These calculated values have been blurred a little, so none is exact.

If you need the VBO (semiconductor − the insulator) for the Sc0.8Si0.2O1.6/monolayer WS2 insulator-semiconductor interface (remark: a learned potential made the glass; this method failed its lab check), approximate r2SCAN with hybrid band edges gives about 1.82 eV.
The approximate r2SCAN with HSE06 band edges Schottky barrier height for holes for LuSi/Si(110), with interfacial Ir (remark: this method failed its lab check) is 0.61 eV.
The approximate r2SCAN with HSE06 band edges number for the Schottky barrier height for holes of largely disordered HfIr on amorphous HfO2 with 2 O/nm² between them (remark: a learned potential made the glass; doubtful) is about 4.51 eV.
Our approximate r2SCAN with hybrid band edges estimate of the VBO (semiconductor − the insulator) for amorphous La0.6Sc0.4O1.5 on SiGe (remark: a learned potential made the glass; this method failed its lab check) is 3.30 eV.
The approximate r2SCAN with HSE06 band edges result for the Schottky barrier height for holes of NiAs/AlSb(001) (remark: this method failed a lab check: a barrier's change between two contacts on one III–V crystal; this method failed a lab check: a barrier's change between two nitrides or other such compounds on Si or Ge) is 0.34 eV.
For YH2/3C-SiC(110) (remark: this method failed its lab check), the Schottky barrier height for holes at the approximate r2SCAN with HSE06 band edges level of theory is about 1.8 eV.
We report the approximate r2SCAN+rVV10 with HSE06 band edges Schottky barrier height for holes for a film of tetragonal Nb3B2(110) on tetragonal InGaSb2(100) [zincblende (110)] (remark: this method failed a lab check: a barrier's change between two metals on one substrate) as 0.11 eV.
For Ca on InGaP2(001) (remark: this method failed a lab check: a barrier's change between two contacts on one III–V crystal; this method failed a lab check: a barrier's change between two nitrides or other such compounds on Si or Ge), we find the approximate r2SCAN with HSE06 band edges Schottky barrier height for holes to be about 1.7 eV.
